formula & space group & theory & result \\
\hline
Cr$_2$Cu$_3$SiO$_6$ & No. 5 & ML-r²SCAN+U & hole eff. mass 4.5 m0 \\
InSbCl$_4$(0 1 0) slab & No. 62 & ML-DFT-r2SCAN & surface energy per unit area 0.07 J m⁻² \\